Values estimated by a neural network.

According to ML-r²SCAN, the Ca-La-Mg compound CaLaMg₂ (R-3m, No. 166) has a resistivity ρ at 300 K of 52 micro-ohm cm.
At the ML-r²SCAN level, glassy MgO-Al₂O₃-SiO₂ (25 mol% Al₂O₃ and 11.2 mol% SiO₂, balance MgO) (remark: a learned potential made the glass) shows an E_form of -3.0 eV/atom.
According to ML-r2SCAN+rVV10 with HSE06 band edges, the rhombohedral Bi₂Te₃(0001)/monoclinic CaTiSiO₅(100) interface has a valence band offset E_v(Bi₂Te₃) − E_v(CaTiSiO₅) of 2.9 eV.
According to ML-r²SCAN, the (100) surface plane of yttrium lutetium oxide YLuO₃ (Pnma, No. 62) (from the bulk band edges) has a VBM depth below vacuum of 5.8 eV.
At the ML-optB86b-vdW level, the tin antimonide Sn₄Sb₃ (R-3m, No. 166) shows an estimated band gap of 0.0 eV.
According to ML-HSE, Sr₃MgCr₂Bi₆O₁₉ (I-42m, No. 121) has a high-frequency dielectric constant ε_∞ of 4.4.
According to ML-r²SCAN, Sc2RuPdC (Pnma) has a plasma frequency of 3.8 eV.
At the ML-r2SCAN+rVV10 level, the corundum-structured In₂O₃(11−20)/Cu(111) interface (remark: this method failed a lab check) shows an interface separation energy of 1.5 J m⁻².
At the ML-r²SCAN level, Al3Ga3Pd4RuRh (R3) shows an estimated band gap of 0.0 eV.
At the ML-r2SCAN+rVV10 level, the TiN(001)/In(101) interface (remark: this method failed a lab check) shows an interface separation energy of 1.0 J m⁻².
At the ML-r²SCAN level, MnCo₆Si₂Rh₃ (Cmmm, No. 65) shows a shear modulus μ of 96 GPa.
According to ML-PBEsol+SOC, the Sr-Al-Cu-W compound SrAl₃Cu₃W (R-3m, No. 166) has a resistivity ρ at 300 K of 26 micro-ohm cm.